According to ML-r²SCAN, the ZrZn/N-terminated diamond(001) contact has an interface energy of 1.50 J/m².
According to ML-r²SCAN, TiNi2Ga on ZnTe(110) has an interface energy of 0.82 J/m².
According to ML-r²SCAN, the YSb/Ge(110) contact has an interface energy of 0.60 J/m².
At the ML-r²SCAN level, the ScIr2/β-Ga2O3(010) contact shows an interface energy of 0.07 J/m².
At the ML-r²SCAN level, the YSn3/InAlP2(110) contact shows an interface energy of 0.13 J/m².
According to ML-r²SCAN, the IrO2/InGaP2(110) contact has an interface energy of -2.72 J/m².
According to ML-r²SCAN, YZn on ZnS(110) has an interface energy of -1.65 J/m².
According to ML-r²SCAN, ReSi on 6H-SiC(000-1) has an interface energy of 1.95 J/m².
At the ML-r²SCAN level, the TiRe/Si(001) contact shows an interface energy of 0.38 J/m².
At the ML-r²SCAN level, the ErBi/InP(001) contact shows an interface energy of -0.28 J/m².
At the ML-r²SCAN level, the VGe2/Ge(110) contact shows an interface energy of 1.09 J/m².
According to ML-r²SCAN, the Re3B/InP(001) contact has an interface energy of 1.38 J/m².
According to ML-r²SCAN, the Au/SiGe(001) contact has an interface energy of 0.35 J/m².
According to ML-r²SCAN, the Sc3CoC4/c-BN(110) contact has an interface energy of 2.57 J/m².
At the ML-r²SCAN level, the YAs/ZnO(10-10) contact shows an interface energy of -1.01 J/m².
According to ML-r²SCAN, the ScCo/β-Ga2O3(100) contact has an interface energy of -3.31 J/m².
At the ML-r²SCAN level, the WNi4/Si(110) contact, with segregated Mo shows an interface energy of -0.25 J/m².
At the ML-r²SCAN level, the CuSe2/AlN(0001) contact shows an interface energy of 1.59 J/m².
At the ML-r²SCAN level, the PtZn/GaAs(001) contact shows an interface energy of 0.90 J/m².
At the ML-r²SCAN level, ErH2 on Ga2AsSb(001) shows an interface energy of -0.05 J/m².
According to ML-r²SCAN, the VAu2/6H-SiC(0001) contact has an interface energy of 1.28 J/m².
According to ML-r²SCAN, the TiS/3C-SiC(110) contact has an interface energy of 2.39 J/m².
At the ML-r²SCAN level, the TiAl2/InAs(110) contact shows an interface energy of 0.95 J/m².
At the ML-r²SCAN level, the Hf/AlN(000-1) contact shows an interface energy of 0.27 J/m².